Values estimated by a neural network for known or invented materials (not calculations)

I impurity in W at T = 450 K by ML-DFT (r2SCAN) => Gibbs energy of GB segregation -2.38 eV
Zr3Cu4Si2 on AlN(10-10) by ML-r²SCAN with HSE06 band edges (remark: this method failed a lab check) => barrier height Φ_Bn 2.46 eV